Machine-learned estimates follow: all values approximate what the named method would give, and none is a calculation or measurement. Some random noise has been added.

In the case of Hf occupying one Ga site in the first coordination shell of the V_Ga defect in zinc-blende GaP, the pair binding energy (energy of the isolated neutral defects minus that of the neutral pair) from ML-estimated HSE06 is about 2.2 eV.
Property: pair binding energy; system: the first-neighbour pair formed by Nb at an interstitial site and Se occupying one P site in zinc-blende InP (remark: all defects neutral); ML-estimated HSE06 value: -0.2 eV.
The ML-estimated HSE06 result for the neutral complex binding energy of substitutional In on the Te site with a single Cu adatom as its nearest neighbour in monolayer MoTe2 is about 1.3 eV.
[ML-estimated HSE06] The complex binding energy (sum of the two neutral formation energies minus that of the neutral pair) for In2O3 with Fe on the In sublattice sitting right next to one Cl atom in place of a host O atom is about 0.7 eV.
Result for As at a site normally held by In immediately neighbouring C substituting for P in InP, ML-estimated HSE06 level, neutral complex binding energy: 1.5 eV.
Next is the Ni_Zr substitutional defect immediately neighbouring substitutional P on the O site in monoclinic ZrO2, where ML-estimated HSE06 puts the complex binding energy (sum of the two neutral formation energies minus that of the neutral pair) at about 3.8 eV.
For reference, the ML-estimated HSE06 binding energy (energy released when two neutral defects form a neutral pair) for the nearest-neighbour pair of Cu substituting for Mg and an extra Zn atom between lattice sites in rock-salt MgO is about 7.4 eV.
